Estimates for ideal, clean interfaces

Compound, Functional, Remark, Ideal work of separation (W_sep) [J m⁻²]
film of hexagonal ruthenium (101̄0) on rhombohedral NaInSe₂ (101̄4), surrogate r²SCAN+rVV10, this method failed a lab check: work of separation, 1.99
film of orthorhombic platinum digermanide (010) on L10 platinum manganese (001), surrogate r²SCAN+rVV10, -, 3.3
Ibam V6Si5(010) on P21/m V2O5(001), surrogate r²SCAN+rVV10, this method failed a lab check: work of separation, 1.88
film of tetragonal tin (110) on rhombohedral boron subarsenide (011̄2), surrogate r²SCAN+rVV10, this method failed a lab check: work of separation, 2.09